Learned estimates of DFT results for known or invented materials (not calculations):

At the ML-r²SCAN+U and HSE06 level, BO₆Pr₃ [P2₁/m, monoclinic] shows a high-frequency dielectric constant of 3.8.
At the ML-RPBE level, Ir₇Si₁₆Zr₆(111) surface [Fm3̄m, cubic] shows an OOH adsorption energy (RPBE) of 2.3 eV.
According to ML-HSE, La₂NiO₆Ti [Pca2₁, orthorhombic] has a predicted electronic band gap of 4.2 eV.
According to ML-r²SCAN, W₅₀Ir₁₀Mo₄B₃₆ glass (at.%) (remark: a learned potential made the glass) has a formation energy of 0.0 eV atom⁻¹.
According to ML-r²SCAN, without spin-orbit coupling, over all directions, Ag8Zn16Al7SbS32 [I-42m] has an average electron effective mass of 0.5 m₀.
According to ML-r²SCAN with HSE06 band edges, the N_O defect in strontium tungsten oxide [I4₁/a, tetragonal] (remark: further charges may be stable) has a (-1/0) defect level above the top of the valence band of 2.5 eV.
According to ML-r²SCAN, crystalline ReZr on amorphous Al2O3 with 7 O/nm² between them (remark: a learned potential made the glass) has a work of adhesion Wad for rigid separation of 2.9 J/m2.
At the ML-r²SCAN with HSE06 band edges level, the Zn_Si defect in ruthenium monosilicide [P2₁3, cubic] (defect formation energy minimized over growth conditions) (remark: further charges may be stable) shows a formation energy with the Fermi level at midgap of 1.1 eV.
According to ML-r²SCAN, MgZnZr₅ [P4/mmm, tetragonal] has a predicted electronic band gap of 0.0 eV.
At the ML-r²SCAN level, Si₅Sr(101̄0) surface [P6/mmm, hexagonal] shows a surface energy γ of 0.6 J/m2.
At the ML-r²SCAN level, amorphous Ni₈₈O₁₂ (at.%, 2.329 g/cc) (remark: a learned potential made the glass) shows a static relative permittivity of 15.
At the ML-r²SCAN level, BaGa₃S₁₀Si₂ [P2₁, monoclinic] shows a r2SCAN electronic dielectric constant of 5.0.
According to ML-r²SCAN+rVV10, CoAu2Te5 [Fmm2] has a formation enthalpy of 0.0 eV atom⁻¹.
At the ML-r²SCAN level, CsInSb₄ [Fdd2, orthorhombic] shows a predicted electronic band gap of 0.8 eV.
According to ML-r²SCAN, AlRu₂W [P4/mmm, tetragonal] has an incompressibility of 272 GPa.
At the ML-r²SCAN level, AsHgI₆Rb₂(211) surface [Fm3̄m, cubic] shows a surface energy γ of 0.1 J/m2.
According to an ML model of a dielectric-dependent hybrid + SOC, SrSnO3/SrHfO3 on BaSnO3(001) (remark: this method failed a lab check) has a valence-band edge of SrSnO₃ above that of SrHfO₃ of -0.1 eV.
According to ML-r²SCAN with HSE06 band edges, the Cu_Al defect in ordered AlSb₀.₁₂₅As₀.₈₇₅ [F4̄3m, cubic] (defect formation energy minimized over growth conditions) (remark: further charges may be stable) has a formation energy with the Fermi level at midgap of 1.7 eV.
At the ML-r²SCAN+rVV10 level, amorphous Ge₈B₁₆Te₇₆ (at.%) (remark: a learned potential made the glass) shows a modulus of elasticity in tension of 21 GPa.
According to ML-r²SCAN+rVV10 with HSE06 band edges, PtF₄ (010) grown on Ge (110) has a valence-band edge of PtF₄ above that of Ge of -2.1 eV.
According to ML-r²SCAN+rVV10, BaK2P2 [P21/m] has a G-modulus of 14 GPa.
According to ML-r²SCAN+rVV10, amorphous Ni52Ta48 oxide (remark: a learned potential made the glass) has a material density of 7.2 g cm⁻³.
At the ML-r²SCAN on a learned potential's paths level, Ge vacancy migration in GeSc₄Se₂Si [P2/m, monoclinic] (path: the easiest) shows a diffusion energy barrier of 2.4 eV.
At the ML-r²SCAN with HSE06 band edges level, the Cl_O defect in barium digermanate [Cmce, orthorhombic] (defect formation energy minimized over growth conditions) (remark: further charges may be stable) shows a formation energy with the Fermi level at midgap of 1.6 eV.
At the ML-r²SCAN+rVV10 with HSE06 band edges level, interstitial Na in Si15B5As8 [R3c] (in the growth that favours it most) (remark: further charges may be stable) shows a formation energy with the Fermi level at midgap of 1.2 eV.
At the ML-r²SCAN level, C₃N₆Pr₂ [C2/m, monoclinic] shows an incompressibility of 92 GPa.
According to ML-r²SCAN, the (021) surface of Ba2Ta2O7 [C2/m] (from the bulk band edges) has a VBM depth below vacuum of 6.7 eV.
At the ML-r²SCAN with HSE06 band edges level, the O_F defect in FLi₅O₁₆Pr₄Si₄ [I4̄, tetragonal] (remark: further charges may be stable; 4f levels left out) shows a (-1/0) defect level above the top of the valence band of 2.0 eV.
At the ML-r²SCAN level, C₂OSc₈ [C2/m, monoclinic] shows a formation enthalpy of -0.8 eV atom⁻¹.
At the ML-r²SCAN+rVV10 level, Ba₃Ca₃N₂Sb₂ [P6₃/mmc, hexagonal] shows a hole effective mass mh* of 0.3 m₀.
At the ML-r²SCAN with HSE06 band edges level, Mg vacancy in MgThGe3O9 [R-3] (remark: further charges may be stable) shows a (-1/0) defect level above the top of the valence band of 1.4 eV.
At the ML-r²SCAN+rVV10 with HSE06 band edges level, P₂O₅ (100) grown on trigonal SiO₂ (101̄1), fit 2 shows a valence-band edge of P₂O₅ above that of SiO₂ of 0.3 eV.